Machine-learning estimates, not calculations

Crystal & Theory & Remark & Work of separation [J/m²] \\
\hline
Ni$_3$Si(110)/TaN(10$\bar{1}$1) (P$\bar{6}$m2) interface & ML-r²SCAN+rVV10 & - & 4.61 \\
Pnma Co2Si(001) deposited on R-3m LiCoO2(0001) & ML-r²SCAN+rVV10 & this method failed a lab check: work of separation & 0.94 \\
Fm-3m PbS(100) on I4/mcm SrS2(001) & ML-r²SCAN+rVV10 & - & 0.58 \\
Cu(110)/trigonal La$_2$O$_3$(01$\bar{1}$1) interface & ML-r²SCAN+rVV10 & this method failed a lab check: work of separation & 1.04 \\
NbIr$_3$(100)/Mg(0001) interface & ML-r²SCAN+rVV10 & - & 3.87 \\
Bi(0001)/BaGeO$_3$(001) interface & ML-r²SCAN+rVV10 & this method failed a lab check: work of separation & 0.3 \\
Fm-3m TiN(100) on P63/mmc WB2(0001) & ML-r²SCAN+rVV10 & - & 3.03 \\
BaF$_2$(111) covered by Ga(010) & ML-r²SCAN+rVV10 & this method failed a lab check: a work of adhesion's change between two substrates & 0.42 \\
Ni$_3$Ge(100)/PbF$_2$(111) interface & ML-r²SCAN+rVV10 & this method failed a lab check: work of separation & 1.04 \\
W(110) on Nb2C(01−11) (anti-CdI2 structure) & ML-r²SCAN+rVV10 & this method has passed no lab check, and failed one on pairs that react & 4.79 \\
Im-3m W(100) on R-3m Bi(0001) & ML-r²SCAN+rVV10 & - & 2.39 \\
Ag(111)/Si$_2$N$_2$O(010) interface & ML-r²SCAN+rVV10 & this method failed a lab check: work of separation & 1.15 \\